Properties predicted by machine learning for possibly hypothetical materials (not calculations)

Within an ML model of a dielectric-dependent hybrid+SOC, the SrZrO<sub>3</sub>/AgTaO<sub>3</sub> heterojunction, strained to AgTaO<sub>3</sub> (001) (remark: this method failed a lab check) is found to have a conduction-band offset (second layer minus the first layer) of -1.62 eV.
A (014) slab of orthorhombic CoAsSe2S2 [#31] was studied in ML-r2SCAN+rVV10, where its γ<sub>surf</sub> equals 0.38 J/m².
W(110) on ScPO4(100) (zircon structure) was studied in ML-r2SCAN+rVV10 with HSE06 band edges, where its n-type Schottky barrier height equals 2.06 eV.
Within ML-r2SCAN+rVV10 with HSE06 band edges, TiN(001) bonded to zabuyelite-type Li<sub>2</sub>CO<sub>3</sub>(001) is found to have an n-type Schottky barrier height of 2.00 eV.
Within ML-r2SCAN+rVV10 with HSE06 band edges, the SrMg<sub>2</sub>As<sub>2</sub>(10-11)/CuInS<sub>2</sub>(101) heterojunction is found to have a valence-band offset (film minus the substrate) of 0.62 eV.
Within ML-DFT-HSE06, Fe<sub>2</sub>Sr<sub>3</sub>BaF<sub>12</sub> [#14] is found to have an estimated VBM–CBM gap of 3.96 eV.
The (110) surface of Y2Al2SiI6Br2 [P1] was studied in ML-r2SCAN+D4, where its valence band maximum below the vacuum level equals 5.38 eV.
Zr<sub>2</sub>LaCoGe<sub>2</sub> [#164] was studied in ML-DFT-r2SCAN, where its bulk modulus equals 100 GPa.
Zn<sub>2</sub>GdLaSb<sub>2</sub>O<sub>2</sub> [#99] was studied in ML-DFT-r2SCAN, where its m<sub>h</sub>* equals 0.321 m₀.
Within ML-DFT-r2SCAN, amorphous B94O6 at 2.284 g/cm³ (remark: a learned potential made the glass) is found to have a total dielectric constant (electronic + ionic) of 15.7.
Within ML-r2SCAN+rVV10, In(101)/Pm(0001) (remark: this method failed a lab check) is found to have a separation work of 2.17 J/m².
the GdTaO<sub>4</sub>(001)/Si(110) heterojunction, fit 4 was studied in ML-r2SCAN+rVV10 with HSE06 band edges (remark: 4f levels left out), where its valence-band offset (film minus the substrate) equals -4.08 eV.
LaSeS glass (atomic ratio La:Se:S = 13:44:43) was studied in ML-r2SCAN+rVV10 (remark: a learned potential made the glass), where its formation energy equals -0.37 eV/atom.
A Br-for-S substitution (BrS) in Zn<sub>4</sub>P<sub>6</sub>S<sub>18</sub> [#12] (under the most favorable growth conditions for the defect) was studied in ML-r2SCAN+rVV10 with HSE06 band edges (remark: further charges may be stable), where its E<sub>form</sub> (E<sub>F</sub> at midgap) equals 1.53 eV.
WRh<sub>3</sub> in contact with AlGaN<sub>2</sub>(0001) was studied in ML-r2SCAN with HSE06 band edges (remark: this method failed a lab check), where its n-type Schottky barrier height equals 2.39 eV.
A (111) slab of PaThSbTe [#129] was studied in an ML model of the study of adsorption in HSE06 (starting from r2SCAN's structures), where its adsorption energy E<sub>ads</sub> of H at the HSE06 level equals -0.78 eV.
CoFeGa<sub>2</sub>GdBa [#160] was studied in ML-DFT-r2SCAN, where its plasma energy ħω_p equals 2.09 eV.
Within ML-r2SCAN+rVV10, Bi(0001) bonded to B-terminated aluminium diboride-type TiB<sub>2</sub>(0001) (remark: this method failed a lab check) is found to have an ideal work of separation (W<sub>sep</sub>) of 1.45 J/m².
A (11-20) slab of HgMg<sub>4</sub>S<sub>5</sub> [#160] was studied in ML-DFT-r2SCAN, where its valence band maximum below the vacuum level equals 6.00 eV.
Within ML-r2SCAN+rVV10 with HSE06 band edges, the Cu<sub>2</sub>CdSnS<sub>4</sub>(001)/InGaO<sub>3</sub>(10-12) heterojunction, fit 3 is found to have a valence-band offset (film minus the substrate) of 2.92 eV.
Zr<sub>23.5</sub>Ti<sub>9</sub>Bi<sub>1</sub>O<sub>66.5</sub> glass was studied in ML-r2SCAN with HSE06's shift (remark: a learned potential made the glass; this method failed a lab check), where its estimated E<sub>Tauc</sub> equals 4.30 eV.
Within ML-r2SCAN+rVV10, Lu<sub>18.5</sub>Bi<sub>17.3</sub>Te<sub>3.5</sub>O<sub>60.7</sub> glass (remark: a learned potential made the glass) is found to have a Young's modulus of 63 GPa.
Within ML-DFT-r2SCAN, MgK<sub>4</sub>Cl<sub>6</sub> [#167] (300 K) is found to have a lattice contribution to thermal conductivity in the isotopically pure limit of 0.73 W/(m·K).
The (103) surface of Sc4Ti4CoRu3Rh4 [P4mm] was studied in ML-DFT-r2SCAN, where its γ<sub>surf</sub> equals 2.34 J/m².